Formula  Method  Remark  Electron Schottky barrier [eV]
VN(100)/ML WSSe (Se side down) junction  ML-r2SCAN+rVV10 with HSE06 band edges  this method failed a lab check  0.57
ZrSiSe/ML WSi2N4 junction  ML-r2SCAN+rVV10 with HSE06 band edges  this method failed a lab check  1.98